ML estimates for real and hypothetical materials:

We ran ML-HSE06+SOC on In₀.₁₂₅Al₀.₈₇₅As₀.₀₆₂₅P₀.₁₂₅Sb₀.₈₁₂₅/In₀.₀₆₂₅Al₀.₉₃₇₅As₀.₅₆₂₅Sb₀.₄₃₇₅ (substrate: GaSb(001)) (remark: this method failed a lab check) and found that its valence band offset (first layer relative to the second layer) is 0.12 eV.
We ran ML-DFT (PBEsol) on Hf₄TiN₅ [I4/m, tetragonal] and found that its electrical resistivity at 300 K is 16.8 micro-ohm cm.
We ran ML-DFT (PBEsol) on Zr₂NbGeCu [I4/mmm, tetragonal] and found that its bulk modulus is 146 GPa.
We ran ML-HSE06 hybrid DFT on CdAgSeF [P4/nmm, tetragonal] and found that its electronic contribution to the dielectric constant is 6.00.
When KVN2 [Pbca] is calculated with ML-r2SCAN meta-GGA (remark: without LO-TO splitting), the ω_max(Γ) is 1023 cm-1.
When a neutral Si monovacancy (V(Si)) in NiSi [P6₃/mmc, hexagonal] (in the silicon-rich limit) is calculated with ML-r2SCAN meta-GGA, the formation energy is 1.85 eV.
We ran ML-r2SCAN meta-GGA on V₅Ga₃ [Cmmm, orthorhombic] and found that its ħω_p is 2.24 eV.
When Y₂TiVS₆ [P2₁/c, monoclinic] is calculated with ML-HSE06 hybrid DFT, the estimated band gap is 1.16 eV.
We ran ML-HSE06 hybrid DFT on Dy₂O₂Te [C2/c, monoclinic] (remark: 4f levels left out) and found that its estimated band gap is 2.42 eV.
When Sn on Sb's site in Gd3SbO3 [C2/m] is calculated with ML-DD-RSH-CAM (remark: further charges may be stable), the acceptor level (0/-1) above E_v is 0.08 eV.
When Rb2Y2ZnHgSe6 [Pnma] (at 300 K) is calculated with ML-r2SCAN meta-GGA, the isotope-pure lattice thermal conductivity (LTC) is 0.71 W m-1 K-1.
When crystalline MoAlN2 on amorphous HfO2 with 4.5 O/nm² between them is calculated with ML-r2SCAN meta-GGA (remark: a learned potential made the glass), the unrelaxed interfacial separation energy per unit area is 4.55 J m⁻².
We ran ML-r2SCAN and r2SCAN+rVV10 on C₄H₂Cl₂N₄O₂ [C2/c, monoclinic] and found that its ε(0) is 4.34.
When Cs₂BaNa₂ZnP₄O₁₄ [P6₃22, hexagonal] is calculated with ML-HSE06 hybrid DFT, the estimated band gap is 6.25 eV.
We ran ML-r2SCAN with HSE06 band edges on Zr₆FeAl₂ on top of InGaP₂(001) (remark: this method failed a lab check) and found that its electron Schottky barrier is 0.67 eV.
When Li₂CdSi₃Sn₇Te₁₈S₄ [R3m, rhombohedral] is calculated with ML-r2SCAN+rVV10, the G is 12.6 GPa.